LaIr<sub>2</sub>/α-Ga<sub>2</sub>O<sub>3</sub>(0001) was studied in ML-r2SCAN, where its interfacial energy γ equals -1.31 J/m^2. Within ML-r2SCAN+rVV10 with HSE06 band edges, cubic antiperovskite Ca<sub>3</sub>PN(110) covered by cubic ZrIr<sub>3</sub>(110) (remark: this method failed a lab check) is found to have an n-SBH of 0.93 eV. A pair of In_Pt and Pt_In antisite defects in In<sub>3</sub>RhPtBa [Pmma, orthorhombic] (charge: 0) was studied in ML-r2SCAN, where its antisite pair formation energy (nearby sites) equals 1.31 eV. Within ML-HSE06, Tl2Ge3O6(O2) [C2/m] is found to have an ion-clamped dielectric constant of 4.25.